{"compound": "Cu(111) on Mg2SiO4(100) (olivine structure)", "method": "ML-r2SCAN+rVV10 with HSE06 band edges", "barrier height Φ_Bn [eV]": 3.59}
{"compound": "(110)-oriented Cd6ZrO8 surface", "space_group": "Fm-3m, no. 225", "method": "ML-r2SCAN", "valence band maximum below the vacuum level [eV]": 5.35}